Predictions of a model fitted to DFT (not calculations).

Q: What does ML-DFT-r2SCAN give for a film of ZrSi2 on Ge(001)?
A: The interfacial energy per unit area (γ_int) is 0.51 J m⁻².

Q: What does ML-DFT-r2SCAN give for a film of Be4B on ZnO(000-1)?
A: The interfacial energy per unit area (γ_int) is -3.79 J m⁻².